Surrogate-model predictions

ML-estimated hybrid DFT (HSE06) predicts that the Mo_C-N_C associate in 4H-carborundum (P6_3mc) (remark: shallow levels aren't counted) has a transition level above valence band (0/-1) of 3.09 eV.

ML-predicted hybrid DFT (HSE06) gives the Nb_Si-K_i associate in beta-trisilicon tetranitride a binding energy (positive if they attract) (Nb_Si(-1) + K_i(+1) → Nb_Si–K_i(0)) of 1.28 eV.